formula; symmetry; system; theory; remark; ionization potential [eV]
Rb2CdAg4H2F14(1-21) slab; P-1, No. 2; -; ML-r2SCAN; -; 7.25
Tl(As4O6)(BF4); F-43m, No. 216; (110) surface plane; ML-r2SCAN; -; 7.11
CsGa3Se5; P42/nmc; (101) surface; ML-r2SCAN; -; 5.27
CdZn3Te4; Pmn21; (100) surface; ML-r2SCAN+rVV10; -; 5.47
MnScGaS4(100) slab; Pnma, No. 62; -; ML-r2SCAN; -; 6.15
Tb3KI4; Pmn21; (100) surface; ML-r2SCAN+rVV10; 4f levels left out; 3.39
K2Rb4Sn3I18(14-50) slab; R-3, No. 148; -; ML-r2SCAN+D4; -; 6.18
Cs5AgBr4(110) slab; I4/mmm, No. 139; -; ML-r2SCAN; -; 3.32
Na2LiCd3P3(001) slab; I4mm, No. 107; -; ML-r2SCAN+rVV10; -; 2.93
SrCa3Lu8O16(121) slab; Pmn2_1, No. 31; -; ML-r2SCAN; -; 5.09
Rb4MgWO6(100) slab; C2/c, No. 15; -; ML-r2SCAN+rVV10; -; 2.73
Rb3Tl3PbO8(0001) slab; R-3m, No. 166; -; ML-r2SCAN; -; 2.22
CsYSeS(20-21) slab; P6_3mc, No. 186; -; ML-r2SCAN; -; 4.28
K4SiSe4(101) slab; P4_2/nmc, No. 137; -; ML-r2SCAN+rVV10; -; 3.88
selenium(IV) oxide (SeO2); Pnma, No. 62; (001) surface plane; ML-r2SCAN+D4; -; 8.12
SrZr4N6(10-1) slab; C2/m, No. 12; -; ML-r2SCAN; -; 3.82
Pb3As2Te6(11-24) slab; P3_112, No. 151; -; ML-r2SCAN+rVV10; -; 4.87
LuSiO; R-3m; (0001) surface; ML-r2SCAN; -; 3.06
Be4B6O13(211) slab; I-43m, No. 217; -; ML-r2SCAN; -; 7.42
Sr2In2SeS4(0001) slab; P-3m1, No. 164; -; ML-r2SCAN+rVV10; -; 5.50
SnAs2O7; P21; (110) surface; ML-r2SCAN; -; 8.58
AgBi2InS5(010) slab; C2/m, No. 12; -; ML-r2SCAN; -; 5.40
Sr3P2O2S6; P-3m1; (10-11) surface; ML-r2SCAN; -; 5.55
molybdic oxide (MoO3); P6_3/m, No. 176; (10-10) surface plane; ML-r2SCAN+U; -; 8.65
DyIn4Te3AsSe6(010) slab; Cc, No. 9; -; ML-r2SCAN+rVV10; 4f levels left out; 5.59
Tl4ZrS4(100) slab; P-42_1c, No. 114; -; ML-r2SCAN+rVV10; -; 5.21
Sr2NiTeO6(210) slab; I4/m, No. 87; -; ML-r2SCAN+U; -; 5.56
AlSbO3(0001) slab; R-3, No. 148; -; ML-r2SCAN; -; 5.47
Zn2SSe; I-42d; (102) surface; ML-r2SCAN+rVV10; -; 6.13
AcP3N6(211) slab; Ibam, No. 72; -; ML-r2SCAN; -; 5.44
δ-gallia(111) slab; -; -; ML-r2SCAN; -; 7.19
ZnBe4Te5(001) slab; P2_1, No. 4; -; ML-r2SCAN+rVV10; -; 5.58